Machine-learning estimates, not calculations

## silicon, extra, interstitial hydrogen atom paired with a lithium interstitial
ML-estimated HSE06 results
binding energy for H_i(-1) + Li_i(+1) → H_i–Li_i(0): 1.09 eV

## 4H-SiC [P63mc], single Li interstitial next to the S-on-C substitution
estimated HSE06 results
remark: shallow levels aren't counted
+3/+1 thermodynamic level below the CBM: 1.44 eV

## cubic germanium [Fd-3m], vacancy-mediated vanadium diffusion on the germanium sublattice, diamond-cubic, charge state +1
ML-r²SCAN results
migration barrier: 1.3 eV

## diamond, interstitial C next to interstitial Co
ML-HSE06 results
binding energy evaluated at the valence band's top: 1.15 eV

## orthorhombic Si2N2O, K_Si substitution paired with the O vacancy
ML-predicted HSE06 results
binding energy (positive if they attract) (K_Si(-1) + v_O(0) → K_Si–v_O(-1)): 3.97 eV

## AlN, interstitial C atoms carrying total charge 0, wurtzite
ML-predicted r2SCAN results
migration barrier: 1.83 eV

## monoclinic ZrO2, nearest-neighbor pair of a Cu_i interstitial and a Ti_Zr substitution
ML-HSE06 results
binding energy (positive if they attract) (Ti_Zr(-1) + Cu_i(0) → Ti_Zr–Cu_i(-1)): 0.7 eV

## Cu2O [Pn-3m], Al_Cu-Be_Cu complex
ML-predicted HSE06 results
binding energy when E_F lies at mid-gap: -0.08 eV

## h-BN [P63/mmc], nearest-neighbor pair of Li substituting for B and Ba in place of one B atom
estimated HSE06 results
neutral complex dissociation energy: 3.2 eV

## HfZrO4 [Pc], complex of Be on the Hf site and an extra, interstitial O atom, an ordered alloy
ML-estimated HSE06 results
energy gain upon Be_Hf(-2) + O_i(-2) → Be_Hf–O_i(-4): 0.1 eV

## zinc-blende InP, Re on In's site next to interstitial F
estimated HSE06 results
binding energy (positive if they attract) (Re_In(+1) + F_i(-1) → Re_In–F_i(0)): 0.53 eV

## wurtzite GaN, one C atom in place of a host Ga atom as a nearest neighbour of substitutional Y on the Ga site
ML-estimated HSE06 results
remark: shallow levels aren't counted
transition level above valence band (+2/+1): 0.35 eV